Estimated by a model fitted to DFT

Fd-3m Pd13Te3(100) on I-43m Ca4Al6O13(100); surrogate r2SCAN+rVV10 (remark: this method failed a lab check: work of separation); work of separation per unit area 1.18 J/m2
P63/mmc ScTe (10-13) on a R-3m Bi2Se3 (0001) substrate; surrogate r2SCAN+rVV10 (remark: this method failed a lab check: work of separation); work of separation per unit area 1.42 J/m2
P6/mmm AlB2 (10-11) on a Pm-3m LaSn3 (110) substrate; surrogate r2SCAN+rVV10; work of separation per unit area 1.45 J/m2
Cmcm HfTe5(010) on P6/mmm NbAu2(11-20); surrogate r2SCAN+rVV10; work of separation per unit area 1.1 J/m2
F-43m GaP (110) on a F-43m InAs (110) substrate; surrogate r2SCAN+rVV10; work of separation per unit area 0.79 J/m2
I4/mcm Nb5Ge3 (211) on a P-421m BaSe3 (100) substrate; surrogate r2SCAN+rVV10 (remark: this method failed a lab check: work of separation); work of separation per unit area 2.41 J/m2
Pmn21 WTe2 (001) on a Fd-3m LaPt2 (111) substrate; surrogate r2SCAN+rVV10; work of separation per unit area 1.47 J/m2
P42/mnm TaO2(110) on I4/mcm Pt3Ge(101); surrogate r2SCAN+rVV10; work of separation per unit area 1.66 J/m2
I4/mmm VNi3(001) on I-42m NiSi3P4(100); surrogate r2SCAN+rVV10 (remark: this method failed a lab check: work of separation); work of separation per unit area 3.93 J/m2
Pm-3m Na3OCl(100) on P63/mmc WSe2(0001); surrogate r2SCAN+rVV10; work of separation per unit area 0.37 J/m2
Fm-3m Cu (100) on a Pa-3 RuTe2 (100) substrate; surrogate r2SCAN+rVV10 (remark: this method failed a lab check: work of separation); work of separation per unit area 1.63 J/m2
P63/mcm Zr5Si3(10-10) on P63/mmc Ta4AlC3(0001); surrogate r2SCAN+rVV10; work of separation per unit area 4.47 J/m2